Surrogate-model predictions

| formula | theory | remark | result |
|---|---|---|---|
| Co2MnGa(111) deposited on NbRu(101) | ML-predicted r2SCAN+rVV10 | - | separation work 4.71 J/m² |
| LiO(10-12) deposited on PbClF(001) | ML-predicted r2SCAN+rVV10 | - | separation work 0.76 J/m² |
| TmAu(110) deposited on tetragonal HfO2(100) | ML-predicted r2SCAN+rVV10 | this method failed a lab check: work of separation | separation work 2.39 J/m² |
| Pd3B(001) deposited on BiAlO3(11-20) | ML-predicted r2SCAN+rVV10 | this method failed a lab check: work of separation | separation work 2.1 J/m² |
| Be(0001) deposited on Ba3SnO(110) | ML-predicted r2SCAN+rVV10 | - | separation work 1.24 J/m² |
| Ge2As2Te5(0001) deposited on BeS(110) | ML-predicted r2SCAN+rVV10 | - | separation work 0.27 J/m² |
| LuPd(100) deposited on cubic TaN(100) | ML-predicted r2SCAN+rVV10 | - | separation work 2.58 J/m² |
| Ta2Ni(101) deposited on TiSe2(0001) | ML-predicted r2SCAN+rVV10 | - | separation work 2.28 J/m² |
| V3Sn(110) deposited on NbAu2(10-11) | ML-predicted r2SCAN+rVV10 | - | separation work 4.35 J/m² |
| SnO2(101) deposited on BaSb2O6(11-20) | ML-predicted r2SCAN+rVV10 | - | separation work 1.47 J/m² |
| tetragonal BaTiO3(110) deposited on Ta3N5(110) | ML-predicted r2SCAN+rVV10 | - | separation work 1.56 J/m² |
| Al(001) on Sn-ended CaSnO3(010) (orthorhombic perovskite structure) | ML-predicted r2SCAN+rVV10 | this method failed a lab check: a work of adhesion's change between two substrates | ideal work of separation (W_sep) 2.48 J/m² |
| ZrIr3(111) deposited on Lu(0001) | ML-predicted r2SCAN+rVV10 | - | separation work 4.55 J/m² |
| CoGa3(100) deposited on RuTe2(100) | ML-predicted r2SCAN+rVV10 | this method failed a lab check: work of separation | separation work 1.68 J/m² |
| P6/mmm YCu5(0001) on C2/m In2Ge2O7(010) | ML-predicted r2SCAN+rVV10 | this method failed a lab check: work of separation | separation work 2.66 J/m² |
| HfH2(101) deposited on hexagonal La(0001) | ML-predicted r2SCAN+rVV10 | - | separation work 1.9 J/m² |
| LuRh2(100) deposited on β-W(111) | ML-predicted r2SCAN+rVV10 | - | separation work 5.29 J/m² |
| Ce(111) bonded to Li2O(110) | ML-predicted r2SCAN+rVV10 | this method failed a lab check: a work of adhesion's change between two substrates | ideal work of separation (W_sep) 1.37 J/m² |
| LiC(011) deposited on ferroelectric orthorhombic HfO2(100) | ML-predicted r2SCAN+rVV10 | - | separation work 1.31 J/m² |
| Cd(0001) deposited on MgAl2C2(0001) | ML-predicted r2SCAN+rVV10 | this method failed a lab check: work of separation | separation work 0.87 J/m² |
| NbSe2(0001) deposited on PtAl(111) | ML-predicted r2SCAN+rVV10 | - | separation work 1.4 J/m² |
| SrTl(100) deposited on ScGe(001) | ML-predicted r2SCAN+rVV10 | - | separation work 1.44 J/m² |
| I4/mmm ZrAl3(001) on I41md NbAs(001) | ML-predicted r2SCAN+rVV10 | - | separation work 3.93 J/m² |
| ZrC(100) deposited on LaFeO3(100) | ML-predicted r2SCAN+rVV10 | this method failed a lab check: work of separation | separation work 1.27 J/m² |
| FeAl3Si2(110) deposited on PdHg(110) | ML-predicted r2SCAN+rVV10 | - | separation work 2.17 J/m² |
| Pnma SrCO3(001) on Pnma LaInO3(110) | ML-predicted r2SCAN+rVV10 | - | separation work 1.15 J/m² |
| IrSb3(110) deposited on RuTe2(110) | ML-predicted r2SCAN+rVV10 | - | separation work 1.6 J/m² |
| YPt2(111) deposited on SrHg(100) | ML-predicted r2SCAN+rVV10 | - | separation work 2.43 J/m² |
| TaAs2(20-1) deposited on ScSe(100) | ML-predicted r2SCAN+rVV10 | - | separation work 1.73 J/m² |
| Nb3B2(111) deposited on LaOF(101) | ML-predicted r2SCAN+rVV10 | this method failed a lab check: work of separation | separation work 1.35 J/m² |
| BaCO3(001) deposited on MgPSe3(0001) | ML-predicted r2SCAN+rVV10 | - | separation work 0.27 J/m² |
| BaHI(001) deposited on trigonal GeO2(10-11) | ML-predicted r2SCAN+rVV10 | - | separation work 0.4 J/m² |